Surrogate-model predictions

ML-predicted r2SCAN+rVV10 run on cubic HoTl(110) with an orthorhombic HfSi(001) overlayer finished: work of separation = 2.25 J/m²
ML-predicted r2SCAN+rVV10 run on P63/mmc WB2(10-12) on Fm-3m Cu(110) finished: work of separation = 3.34 J/m²
ML-predicted r2SCAN+rVV10 run on monoclinic NbAs₂(001) with a cubic TbHg(100) overlayer finished: work of separation = 3.47 J/m²
ML-predicted r2SCAN+rVV10 run on hexagonal ZnO(112̄0) with an orthorhombic Bi₂SiO₅(100) overlayer finished: work of separation = 2.2 J/m²
ML-predicted r2SCAN+rVV10 run on tetragonal Ca₂ZnN₂(110) with a monoclinic LaNbO₄(110) overlayer finished: work of separation = 1.01 J/m²
ML-predicted r2SCAN+rVV10 run on R-3m BaTiF6(10-10) on Fm-3m SrO(100) finished: work of separation = 0.44 J/m²
ML-predicted r2SCAN+rVV10 run on tetragonal ZnGa₂Se₄(001) with a tetragonal AgLaOS(001) overlayer finished: work of separation = 2.03 J/m²
ML-predicted r2SCAN+rVV10 run on Pnma Sb2Se3(100) on Fm-3m CaSe(100) finished: work of separation = 0.26 J/m²
ML-predicted r2SCAN+rVV10 run on R-3m RbHoS2(0001) on R-3m RbNdS2(0001) finished: work of separation = 1.2 J/m²
ML-predicted r2SCAN+rVV10 run on Fm-3m TaN(100) on Fm-3m Li3Sb(100) (remark: this method failed a lab check: work of separation) finished: work of separation = 1.14 J/m²
ML-predicted r2SCAN+rVV10 run on W(110) [Pm3̄n] with a tetragonal Zr₂Ni(101) overlayer finished: work of separation = 4.61 J/m²
ML-predicted r2SCAN+rVV10 run on cubic BAs(111)B with a hexagonal ScAl₃C₃(0001) overlayer finished: work of separation = 3.28 J/m²
ML-predicted r2SCAN+rVV10 run on cubic PrCd(100) with an orthorhombic ZrSi(001) overlayer finished: work of separation = 2.18 J/m²
ML-predicted r2SCAN+rVV10 run on cubic CoGa(110) with a cubic Mo(110) overlayer finished: work of separation = 4.47 J/m²
ML-predicted r2SCAN+rVV10 run on hexagonal ZrTe(101̄1) with an orthorhombic V₂B₃(111) overlayer finished: work of separation = 2.85 J/m²
ML-predicted r2SCAN+rVV10 run on hexagonal AuSn(101̄1) with a tetragonal TaO₂(110) overlayer finished: work of separation = 1.21 J/m²